A machine-learned model estimated all of the following values to approximate the stated functional; they are not calculations or measurements. Some random noise has been added.

If you need the best-site segregation energy (interface minus semiconductor interior) for an extra Ni atom between lattice sites at the interface that Si(001) forms with amorphous Ga0.9Al0.1O1.5 (remark: an idealized interface; a learned potential made the glass), ML-predicted r2SCAN gives 0.1 eV.
Density functional theory with ML-predicted r2SCAN puts the interface segregation energy (referenced to the dopant inside the semiconductor, negative if the best interface site attracts it) for the Sc/Ge(111) heterointerface hosting the Zn_Ge substitutional defect (remark: an idealized interface) at about -0.5 eV.
What does ML-predicted r2SCAN give for the dopant segregation energy of Ta at an interstitial site at the interface between TiGe2 (C54) and Ge(111) (remark: an idealized interface)? -2.97 eV.
For the Nb3Ge/Si(001) heterointerface hosting S occupying one Si site (remark: an idealized interface), we find the ML-predicted r2SCAN energy of segregation (dopant at the optimal interface site minus dopant in the semiconductor) to be -2.4 eV.
As for an interface between amorphous HfSiO4 and Si(001) containing interstitial Ag (remark: an idealized interface; a learned potential made the glass), the interfacial segregation energy with ML-predicted r2SCAN comes out at -0.7 eV.
